Room-temperature ML-estimated electron effective mass of N2Sr3: 0.329 m₀